Surrogate-model predictions

Al2O3, interstitial W atom, q = +3, θ-phase; estimated HSE06; migration energy 1.63 eV
4H-carborundum, diffusion of interstitial vanadium, neutral; ML-estimated HSE06; migration barrier 2.92 eV
InGaZnO4 in P2/m, nearest-neighbour configuration of one Be atom in place of a host In atom and substitutional Hf on the Ga site, an ordered alloy; ML-HSE06 (remark: shallow levels aren't counted); transition level above valence band (+1/0) 0.49 eV
wurtzite ZnO in P63mc, Fe at an interstitial site next to the B_Zn substitutional defect; ML-HSE06; neutral binding energy 0.62 eV
hafnon, HfSiO4, Nb substituting for Hf paired with Na occupying one Si site at nearest-neighbour distance; ML-HSE06 (remark: shallow levels aren't counted); 0/-1 transition level relative to the CBM (downward) 5.16 eV
c-BN, W-on-B substitution next to Na substituting for B; ML-estimated HSE06 (remark: shallow levels aren't counted); 0/-1 ionization level above the VBM 3.69 eV
HfO2 in Pca21, nearest-neighbour configuration of substitutional In on the Hf site and the Re-on-Hf substitution; surrogate HSE06; association energy for In_Hf(-1) + Re_Hf(+2) → In_Hf–Re_Hf(+1) 0.45 eV
cubic Sc2O3 in Ia-3, nearest-neighbor pair of a lithium atom at an interstitial site and a V_O vacancy; ML-estimated HSE06 (remark: shallow levels aren't counted); (+3/+2) level measured from the valence band maximum 3.26 eV
C in Fd-3m, substitutional arsenic on the carbon sublattice paired with nickel on the carbon site; ML-HSE06; energy gain upon As_C(+1) + Ni_C(0) → As_C–Ni_C(+1) 0.16 eV
beta-Ga2O3 in C2/m, Se_O substitutional defect with the Al_Ga substitutional defect as its nearest neighbour; ML-HSE06; binding energy (positive if they attract) (Al_Ga(0) + Se_O(+4) → Al_Ga–Se_O(+4)) 0.04 eV
alpha-SnO in P4/nmm, substitutional potassium on the tin sublattice paired with zirconium substituting for tin; estimated HSE06 (remark: shallow levels aren't counted); E(0/-1) − E_VBM 0.14 eV
baddeleyite (ZrO2), one Ge atom in place of a host Zr atom adjacent to interstitial Na; ML-estimated HSE06; binding energy (positive if they attract) (Ge_Zr(-2) + Na_i(+1) → Ge_Zr–Na_i(-1)) 0.82 eV